ZnIn2Te4 (100)/Mg3Sb2 (10-11) interface; ML-r2SCAN+rVV10 (remark: this method failed a lab check); work of separation: 0.32 J/m²
non-crystalline Ge0.2Te0.4S0.4; ML-r2SCAN+rVV10 (remark: a learned potential made the glass); Young's modulus: 17.5 GPa
BaSrY10Si6 (No. 216); ML-r²SCAN; shear modulus: 31.2 GPa
MgCo(210) surface (No. 221); ML-r²SCAN; surface energy: 1.28 J/m2
AlGaAs (Al fraction 0.1875)/MgSSe (Se fraction 0.4375) heterojunction, coherently strained to (110)-oriented GaAs; ML-HSE06 + spin-orbit coupling (remark: this method failed a lab check); electron barrier from the first layer into the second: 0.26 eV
monolayer MoSe2 on WSi2(110); ML-r2SCAN+rVV10 with HSE06 band edges (remark: this method failed a lab check); electron barrier: 0.60 eV
MoRh3 in contact with β-Ga2O3 (100); ML-r²SCAN; interface energy: 2.42 J/m²
ScGaO3 (R3c), (11-20) surface, from the bulk band edges; ML-r²SCAN; ionization energy: 7.59 eV
Ru2Si on InAlP2(110); ML-r2SCAN with HSE06 band edges (remark: this method failed a lab check); electron barrier: 0.95 eV
amorphous Si56Te44; ML-r²SCAN (remark: a learned potential made the glass); static dielectric constant: 12.3
La3Ag2 (No. 167); ML-HSE; estimated band gap: 0.00 eV
CoTiSbO6 (P42nm); ML-r2SCAN, quasi-harmonic to first order; mean linear thermal expansion at 300 K by r2SCAN: 5.4 10⁻⁶/K
InGaSb (In fraction 0.375)/In0.6875Al0.3125As0.375Sb0.625 heterojunction, coherently strained to (001)-oriented InAs; ML-HSE06 + spin-orbit coupling (remark: this method failed a lab check); electron barrier from the first layer into the second: -0.08 eV
InGaAs (In fraction 0.5)/AlP heterojunction, coherently strained to (001)-oriented InAs0.25P0.75; ML-HSE06 + spin-orbit coupling (remark: this method failed a lab check); electron barrier from the first layer into the second: 0.27 eV
amorphous S30Zn18As52; ML-r²SCAN (remark: a learned potential made the glass); static dielectric constant: 13.5
CuFeSe2 (No. 115), Cu vacancy migration, ion charge: 1, path: the easiest; ML-r2SCAN+rVV10 on a learned potential's paths; migration barrier: 0.79 eV